Neural-network predictions for possibly hypothetical materials (not calculations):

Co₆Ge₁₂In₃Sr₁₈Tb (space group P31m, no. 157), Co vacancy hopping, path: the easiest | ML-r2SCAN on a learned potential's paths | activation barrier for hopping 1.64 eV
Ag₂La₆S₇Si₂Te₇ (space group P6₃, no. 173), interstitial Ag diffusion, ion charge: 1, path: the easiest | ML-HSE06 on a learned potential's paths | activation barrier for hopping 0.23 eV
AlSb (space group F-43m), Al migration by the vacancy mechanism, charge: 3, path: the easiest | ML-r2SCAN on a learned potential's paths | activation barrier for hopping 1.66 eV
magnesium tellurite (MgTeO₃) (space group Pnma, no. 62), Mg vacancy hopping, ion charge: 2, path: the easiest | ML-HSE06 on a learned potential's paths | activation barrier for hopping 2.05 eV